Estimates, from a fitted model

Each compound, then its ML-estimated lattice constant [ångströms]
tetragonal BaMn$_{0.6}$Fe$_{1.4}$As$_2$ (I4/mmm): 4.014
hexagonal Cu₉P₂Pr (P6₃/mmc, No. 194): 6.88
hexagonal Hf$_2$BP$_3$O$_{12}$ (P6$_3$/m): 8.80
FeMo3F18 (P-3c1): 6.50
tetragonal Sr$_2$CuTe$_{0.19}$W$_{0.81}$O$_6$ (I4/m): 5.421
hexagonal PdCa$_2$ (P6$_3$/mmc): 7.30
hexagonal ScCdGe (P-62m): 7.18
rhombohedral Ba$_3$NaTaO$_6$ (R-3c): 10.06
tetragonal LaPd$_{0.4}$Rh$_{1.6}$As$_2$ (P4/nmm): 4.453
Hf0.97Zr0.03N1.33 (Fm-3m): 6.65
rhombohedral Mn$_{0.78}$Cu$_{0.22}$TiO$_3$ (R-3): 6.090
TmW0.24Mn5.76Ge6 (P6/mmm): 5.215
tetragonal Li$_{0.6}$Ag$_{0.4}$GaSe$_2$ (I-42d): 5.953
rhombohedral ordered Ga$_{0.5}$Al$_{0.5}$F$_3$ (R-3): 4.972
cubic Cu$_7$PbS$_5$I (F-43m): 8.40
tetragonal NdCu₀.₉₆Ni₀.₀₄TeO (#129): 4.164
hexagonal TbIrIn (P-62m): 7.61
rhombohedral TbNiAg$_4$Sn$_2$ (R-3m): 5.999
Er6Ti4Al43 (P63/mcm): 9.74
cubic LiNiPdPt (Fm-3m): 4.409
tetragonal LaSb$_2$Pd$_{0.485}$Au$_{0.485}$ (P4/nmm): 4.476
hexagonal Zn$_3$MoN$_3$ (P6$_3$/m): 6.84
hexagonal ZrCuNi$_4$ (P6/mmm): 6.013
trigonal CaMnV$_2$Ag$_2$O$_8$ (P-3): 7.20